These calculated values have been blurred a little, so none is exact.

The approximate hybrid DFT (HSE06) result for the pair binding energy for neutral defects (> 0 is attractive) of C on O's site next to Ga on Hf's site in HfZrO4 (Pc, an ordered alloy) is 4.37 eV.
Here the trap level Et − Ev (−2/−1) for a vacancy of Be next to a vacancy of O in wurtzite BeO (P63mc) is given by approximate DFT (r2SCAN) as 5.60 eV.
The approximate r²SCAN+rVV10 with HSE06 band edges result for the valence band discontinuity ΔEv (positive if higher in SbI3) of a bilayer with WSe2 on top of SbI3 (remark: this method failed a lab check: barrier for holes) is -1.23 eV.
We report the approximate r²SCAN+rVV10 with HSE06 band edges conduction band discontinuity ΔEc (positive if higher in FeP2) for monoclinic Nb2O5(100) covered by orthorhombic FeP2(001) as about 0.66 eV.
As for B substituting for Si in atomic layer 2 of the interface between amorphous Ti0.50Si0.50 and Si (site 4, coordinated by 1 Ti and 4 Si, sample 7), the change in electron barrier height (ΔΦB,n) with approximate r²SCAN (VASP, relaxed) comes out at 0.11 eV.
This section concerns In for Ge in plane 1 (site 3, with 1 Ti, 2 Ge and 1 Si as neighbours) at a contact of amorphous Ti0.33(Si,Ge)0.67 on Si0.5Ge0.5, sample 2, whose dopant segregation energy referenced to the bulk in approximate HSE06 + SOC is about -1.08 eV.
Result for rhombohedral RbIO3(11-20) contacted by delafossite PtCoO2(01-12) (remark: this method failed a lab check: a barrier's change between two metals on one substrate), approximate r²SCAN+rVV10 with HSE06 band edges level, n-type Schottky barrier: 0.36 eV.
